Machine-learning estimates for possibly hypothetical materials.

crystal & symmetry & system & functional & remark & result \\
\hline
(10-14) Ca6Y2P4S3 surface & R-3m & - & an ML model of the study of adsorption in HSE06+D4 (starting from r2SCAN+rVV10's structures) & - & E_ads(H) from HSE06+D4 0.34 eV \\
lithium(110)/X1 oxyorthosilicate-type lanthanum oxyorthosilicate (−101) stack & - & - & ML-r2SCAN+rVV10 & this method failed a lab check & work of interfacial separation per unit area 0.97 J m-2 \\
Ta5C6 & P6_3/mcm & - & ML-HSE & - & predicted energy band gap 0.00 eV \\
BL TaNi2S2 & - & - & ML-r2SCAN+rVV10 & this method failed a lab check & separation work 0.379 J m-2 \\
BaZn2Ge2O7 & Cmcm & vacancy on the Zn sublattice & ML-HSE & further charges may be stable & acceptor ionization energy (0/-1) 1.30 eV \\
V2In11Ga4FeCo5 & Pm & - & ML-r²SCAN & - & bulk modulus K 82 GPa \\
TlSb2Se4 & Cmcm & - & ML-r2SCAN+rVV10 & - & formation energy -0.28 eV atom⁻¹ \\
AgMg(110)/orthorhombic perovskite-type lanthanum indate (010) stack & - & - & ML-r2SCAN+rVV10 with HSE06 band edges & - & electron barrier height 1.45 eV \\
(001) Fe13Sn2 surface & P-1 & - & ML-r²SCAN & - & surface energy per unit area 1.66 J m-2 \\
CaMnBr4 & R-3m & (0001) surface & ML-r2SCAN+U+rVV10 & - & surface energy per unit area 0.08 J m-2 \\
LaV3O6 & P21212 & - & ML-r²SCAN & - & shear modulus 69 GPa \\
O solute in hcp Co at 650 K & - & - & ML-r²SCAN & - & ΔG_seg at grain boundaries -0.88 eV \\